# Predictions of a model fitted to DFT for possibly hypothetical materials (not first-principles results)

| formula | symmetry | method | predicted band gap [eV] |
|---|---|---|---|
| Zn$_{5}$In$_{2}$Ga$_{2}$Te$_{8}$Se | I$\bar{4}$2m, #121 | ML-GW (G0W0 from HSE06) | 1.44 |
| SrHfCrGeO$_{8}$ | I4$_{1}$/a, #88 | ML-DD-RSH-CAM with spin-orbit coupling | 4.55 |
| AgZn$_{3}$ScSe$_{5}$ | P1, #1 | ML-HSE06 hybrid DFT | 2.49 |
| CsLiH2 | Pm-3m | ML-HSE06 hybrid DFT | 3.80 |
| K$_{4}$ZnSeS$_{2}$ | P$\bar{1}$, #2 | ML-HSE06 hybrid DFT | 3.01 |
| Ni(ClO$_{3}$)$_{2}$ (nickel(II) chlorate) | Pa$\bar{3}$, #205 | ML-HSE06 hybrid DFT | 5.42 |
| LiGaSi$_{2}$Sb$_{4}$ | I$\bar{4}$2m, #121 | ML-HSE06 hybrid DFT | 0.30 |
| Ag$_{2}$HfTiO$_{5}$ | P$\bar{1}$, #2 | ML-HSE06 hybrid DFT | 3.03 |
| BaCaF5 | Pmmm | ML-HSE06 hybrid DFT | 0.88 |
| Ca$_{2}$CdTeO$_{6}$ | R3, #146 | ML-HSE06 hybrid DFT | 3.91 |
| MgMnGa$_{2}$Ni$_{3}$O$_{9}$ | P1, #1 | ML-HSE06 hybrid DFT | 2.83 |
| C$_{4}$H$_{6}$BCrF$_{5}$N$_{2}$ | C2/c, #15 | ML-HSE06 hybrid DFT | 3.68 |
| Na$_{2}$HgCl$_{4}$ (sodium tetrachloromercurate(II)) | Fd$\bar{3}$m, #227 | ML-HSE06 hybrid DFT | 3.69 |
| GaGeAsSe | P3m1, #156 | ML-HSE06 hybrid DFT | 1.10 |
| ordered CsAlTe$_{1.5}$Se$_{0.5}$ | C2, #5 | ML-G0W0 with spin-orbit coupling | 3.89 |
| CuV$_{4}$O$_{10}$ | Cmcm, #63 | ML-HSE06 hybrid DFT | 0.18 |